Calculated results with some random noise added

With approximate DFT-HSE06, we obtain for a Zn–Ge defect pair (Zn_Si–Ge_Si) in Si a binding energy (positive if they attract) (Ge_Si(0) + Zn_Si(0) → Ge_Si–Zn_Si(0)) of -0.02 eV. Calculations on P on N's site next to a vacancy of Ga in wurtzite GaN in P63mc with approximate DFT-HSE06 (remark: P_N–v_Ga can rearrange into a lower defect) yield a binding energy (positive if they attract) (Fermi level at the conduction band's bottom) of 1.38 eV. Calculations on a H–vacancy defect pair (H_i–V_Al) in corundum (Al2O3) with approximate DFT-HSE06 (remark: the host may rearrange around v_Al–H_i(+1); v_Al can rearrange into a lower defect) yield a binding energy (positive if they attract) (v_Al(0) + H_i(+1) → v_Al–H_i(+1)) of 2.5 eV. With approximate DFT-HSE06, we obtain for Li on Al's site next to Zn on Al's site in wurtzite AlN in P63mc a binding energy (positive if they attract) (Fermi level at mid-gap) of -0.82 eV. With approximate DFT-HSE06, we obtain for Ca on Zr's site next to Ga on Zr's site in monoclinic ZrO2 in P21/c (remark: the host may rearrange around Ca_Zr–Ga_Zr(0); the host may rearrange around Ca_Zr(0)) a binding energy (positive if they attract) (between neutral defects) of 1.09 eV. Calculations on O on C's site next to O on C's site in C in Fd-3m with approximate DFT-HSE06 yield a binding energy (positive if they attract) (O_C(-1) + O_C(0) → O_C–O_C(-1)) of 4.96 eV. With approximate DFT-HSE06, we obtain for vanadium (V, which isn't a vacancy) on Si's site next to interstitial H in 4H-SiC in P63mc a binding energy (positive if they attract) (between neutral defects) of 1.94 eV. Calculations on a Mg–F defect pair (Mg_Ti–F_O) in antiferrodistortive TiSrO3 with approximate DFT-HSE06 (remark: sensitive to the host's soft mode; the perfect host can distort, which the reference lacks; the host may rearrange around Mg_Ti(0)) yield a binding energy (positive if they attract) (between neutral defects) of 2.42 eV. With approximate DFT-HSE06, we obtain for a H–As defect pair (H_i–As_Si) in zincblende Si0.5Ge0.5 (long-range-ordered alloy) (remark: As_Si–H_i(0) can rearrange into a lower defect; As_Si–H_i can rearrange into a lower defect) a binding energy (positive if they attract) (As_Si(+1) + H_i(-1) → As_Si–H_i(0)) of 0.55 eV. With approximate DFT-HSE06, we obtain for a vacancy–Y defect pair (V_F–Y_Ca) in cubic CaF2 a binding energy (positive if they attract) (between neutral defects) of 1.55 eV. With approximate DFT-HSE06, we obtain for Nb on Hf's site next to S on O's site in monoclinic HfO2 in P21/c (remark: a level of Nb_Hf–S_O may be missing) a binding energy (positive if they attract) (Nb_Hf(0) + S_O(0) → Nb_Hf–S_O(0)) of 0.24 eV. With approximate DFT-HSE06, we obtain for an Y–C defect pair (Y_Hf–C_O) in ordered Hf0.5Zr0.5O2 in No. 7 (long-range-ordered alloy) (remark: the host may rearrange around C_O–Y_Hf(+5); C_O–Y_Hf(+5) may not be converged; the host may rearrange around C_O(+6); C_O(+6) may not be converged) a binding energy (positive if they attract) (C_O(+6) + Y_Hf(-1) → C_O–Y_Hf(+5)) of 0.72 eV.